Formula, Method, Remark, Unrelaxed work of separation [J m-2]
"a-ZrO₂/crystalline HfPbN₂ interface, interfacial oxygen 4.5 nm⁻²", ML-r²SCAN, a learned potential made the glass, 3.92
a-ZrO₂/Fe₃Sn interface, ML-r²SCAN, a learned potential made the glass, 0.45
largely disordered YMo on amorphous HfO2, ML-r²SCAN, a learned potential made the glass, 3.97
Ni3Sb on amorphous HfSiO4, ML-r²SCAN, a learned potential made the glass, 0.24
a-ZrO₂/crystalline Au₃Nb interface, ML-r²SCAN, a learned potential made the glass, 2.03
a-SiO₂/GaIn interface, ML-r²SCAN, a learned potential made the glass, 0.10
a-HfO₂/Hf₃Si interface, ML-r²SCAN, a learned potential made the glass, 3.50
Sb3Si on amorphous HfSiO4, ML-r²SCAN, a learned potential made the glass, 0.26